These calculated values have been blurred a little, so none is exact

approximate HSE06 predicts that a vacancy on the N site in β-Si3N4 has a transition level above valence band (-1/-2) of 4.98 eV.

approximate HSE06 predicts that As replacing a N atom next to substitutional Be on the Ga sublattice in wurtzite GaN [P63mc] (remark: As_N–Be_Ga can rearrange into a lower defect) has a +2/+1 ionization level above the VBM of 0.28 eV.